Output of a DFT surrogate for real and hypothetical materials (not simulated directly).

Task: estimate the ML-r2SCAN+rVV10 with HSE06 band edges result for single-layer SnSe2 supported on HfTe2 (remark: this method failed a lab check).
Answer: barrier height ΦBn 0.2 eV

Q: What does ML-r2SCAN+rVV10 with HSE06 band edges give for single-layer PbI2 supported on Mg(0001) (remark: this method failed a lab check)?
A: The barrier height ΦBn is -0.3 eV.

Task: estimate the ML-r2SCAN+rVV10 with HSE06 band edges result for single-layer GeS supported on Cd(0001) (remark: this method failed a lab check).
Answer: barrier height ΦBn 0.8 eV

Task: estimate the ML-r2SCAN+rVV10 with HSE06 band edges result for single-layer WSSe (S side down) supported on Mg(10-10) (remark: this method failed a lab check).
Answer: barrier height ΦBn 0.3 eV

Q: What does ML-r2SCAN+rVV10 with HSE06 band edges give for monolayer GeSe on TiTe2 (remark: this method failed a lab check)?
A: The barrier height ΦBn is 1.6 eV.

Q: What does ML-r2SCAN+rVV10 with HSE06 band edges give for single-layer phosphorene supported on TaSe2 (remark: this method failed a lab check)?
A: The barrier height ΦBn is 1.3 eV.

Task: estimate the ML-r2SCAN+rVV10 with HSE06 band edges result for single-layer α-In2Se3 (tetrahedral In down) supported on NiSi2(110) (remark: this method failed a lab check).
Answer: barrier height ΦBn 0.6 eV

Q: What does ML-r2SCAN+rVV10 with HSE06 band edges give for single-layer SnS2 supported on Ga(010) (remark: this method failed a lab check)?
A: The barrier height ΦBn is 0.8 eV.